Values estimated by a neural network for possibly hypothetical materials

Calculations on Y4Mg4Ti3SnO18 in P21 with ML-PBEsol yield an electronic permittivity of 4.73.